# Learned estimates of DFT results (not first-principles results)

| formula | space group | functional | estimated Eg [eV] |
|---|---|---|---|
| monoclinic monocalcium aluminate (CaAl2O4) | C2/c | ML-r2SCAN meta-GGA | 5.07 |
| hexagonal indium monoxide (InO) | P6_222 | ML-r2SCAN meta-GGA | 1.02 |
| rhombohedral Y6Sb2Bi3Se | R-3m | ML-r2SCAN+rVV10 | 0.00 |
| monoclinic Fe2Mn3Y6Si9 | C2/m | ML-r2SCAN meta-GGA | 0.00 |